Wherever a method is named below, the value is a machine-learned estimate of what it would give, not a calculation or measurement. Some random noise has been added.

For the neutral-pair binding energy of an interstitial vanadium atom and an extra Zn atom between lattice sites on neighbouring sites in litharge-type SnO, surrogate HSE06 yields 0.5 eV.
The short answer is that the surrogate HSE06 association energy (energy released on pairing, with all species neutral) for a single Fe adatom and the Pd adatom in adjacent positions in the monolayer MoSe2 lattice is 1.6 eV.
Turning to a defect pair in rutile TiO2 with a single Ta interstitial next to Ta occupying one Ti site, the surrogate HSE06 complex binding energy (sum of the two neutral formation energies minus that of the neutral pair) amounts to about -1.14 eV.
If you need the defect-pair binding energy for the defect formed when the Si vacancy captures the Ni interstitial in hafnon, HfSiO4 (remark: all defects neutral), surrogate HSE06 gives 9.40 eV.
The neutral-pair binding energy (positive when the pair is more stable than its separate neutral parts) for SrTiO3 containing one Mg atom in place of a host Ti atom and one N atom in an interstitial position as nearest neighbours, according to surrogate HSE06, is 0.4 eV.
The surrogate HSE06 result for the binding energy (drop in energy from two distant neutral defects to one neutral pair) of one Al atom in place of a host Ca atom and substitutional Ga on the Ca site on neighbouring sites in CaF2 (Fm-3m) is about 0.8 eV.
For reference, the surrogate HSE06 pairwise binding energy for substitutional Cd on the Zn site paired with one Te atom in place of a host O atom at nearest-neighbour distance in wurtzite ZnO (remark: all defects neutral) is about 0.30 eV.
